{"compound": "crystalline Mn3Pt on amorphous ZrO2", "method": "ML-r2SCAN", "remark": "a learned potential made the glass", "unrelaxed work of separation [J/m²]": 2.52}
{"compound": "amorphous ZrO2–crystalline CdC interface", "method": "ML-r2SCAN", "remark": "a learned potential made the glass", "unrelaxed work of separation [J/m²]": 1.22}
{"compound": "amorphous ZrO2–Cd3Bi interface", "method": "ML-r2SCAN", "remark": "a learned potential made the glass", "unrelaxed work of separation [J/m²]": 0.45}
{"compound": "amorphous HfO2–largely disordered NiTa interface", "method": "ML-r2SCAN", "remark": "a learned potential made the glass", "unrelaxed work of separation [J/m²]": 3.52}
{"compound": "crystalline Ir3La on amorphous HfO2", "method": "ML-r2SCAN", "remark": "a learned potential made the glass", "unrelaxed work of separation [J/m²]": 2.99}
{"compound": "crystalline W3TiN4 on amorphous ZrO2 with 7 O/nm² between them", "method": "ML-r2SCAN", "remark": "a learned potential made the glass", "unrelaxed work of separation [J/m²]": 4.36}
{"compound": "amorphous SiO2–crystalline PdRe interface", "method": "ML-r2SCAN", "remark": "a learned potential made the glass", "unrelaxed work of separation [J/m²]": 0.77}
{"compound": "amorphous ZrO2–crystalline Hf3WC4 interface, with 4.5 interfacial O atoms per nm²", "method": "ML-r2SCAN", "remark": "a learned potential made the glass", "unrelaxed work of separation [J/m²]": 4.04}
{"compound": "AuTc on amorphous Al2O3 with 2 O/nm² between them", "method": "ML-r2SCAN", "remark": "a learned potential made the glass", "unrelaxed work of separation [J/m²]": 1.44}
{"compound": "crystalline Ir3NbN4 on amorphous Al2O3 with 4.5 O/nm² between them", "method": "ML-r2SCAN", "remark": "a learned potential made the glass", "unrelaxed work of separation [J/m²]": 3.04}
{"compound": "amorphous HfSiO4–Pb3Ru interface, with 4.5 interfacial O atoms per nm²", "method": "ML-r2SCAN", "remark": "a learned potential made the glass", "unrelaxed work of separation [J/m²]": 1.20}
{"compound": "amorphous HfO2–largely disordered Tc3Ni interface, with 7 interfacial O atoms per nm²", "method": "ML-r2SCAN", "remark": "a learned potential made the glass", "unrelaxed work of separation [J/m²]": 2.52}
{"compound": "largely disordered AlIr on amorphous ZrO2 with 7 O/nm² between them", "method": "ML-r2SCAN", "remark": "a learned potential made the glass", "unrelaxed work of separation [J/m²]": 4.11}
{"compound": "amorphous Al2O3–largely disordered Y3Mo interface", "method": "ML-r2SCAN", "remark": "a learned potential made the glass", "unrelaxed work of separation [J/m²]": 4.29}
{"compound": "amorphous HfSiO4–crystalline WAlN2 interface", "method": "ML-r2SCAN", "remark": "a learned potential made the glass", "unrelaxed work of separation [J/m²]": 1.87}
{"compound": "amorphous Al2O3–NbPt interface", "method": "ML-r2SCAN", "remark": "a learned potential made the glass", "unrelaxed work of separation [J/m²]": 2.26}
{"compound": "amorphous HfO2–crystalline ZrVN2 interface, with 7 interfacial O atoms per nm²", "method": "ML-r2SCAN", "remark": "a learned potential made the glass", "unrelaxed work of separation [J/m²]": 4.03}
{"compound": "amorphous HfO2–Mn3Ta interface", "method": "ML-r2SCAN", "remark": "a learned potential made the glass", "unrelaxed work of separation [J/m²]": 3.14}
{"compound": "amorphous SiO2–Zn3Nb interface", "method": "ML-r2SCAN", "remark": "a learned potential made the glass", "unrelaxed work of separation [J/m²]": 0.27}
{"compound": "amorphous HfO2–crystalline ScZrN2 interface", "method": "ML-r2SCAN", "remark": "a learned potential made the glass", "unrelaxed work of separation [J/m²]": 2.14}
{"compound": "CdCr on amorphous HfO2", "method": "ML-r2SCAN", "remark": "a learned potential made the glass", "unrelaxed work of separation [J/m²]": 0.76}
{"compound": "amorphous SiO2–Au3Sn interface", "method": "ML-r2SCAN", "remark": "a learned potential made the glass", "unrelaxed work of separation [J/m²]": 0.06}
{"compound": "amorphous SiO2–Ni3Ga interface", "method": "ML-r2SCAN", "remark": "a learned potential made the glass", "unrelaxed work of separation [J/m²]": 0.44}
{"compound": "Ti3V on amorphous ZrO2 with 4.5 O/nm² between them", "method": "ML-r2SCAN", "remark": "a learned potential made the glass", "unrelaxed work of separation [J/m²]": 4.14}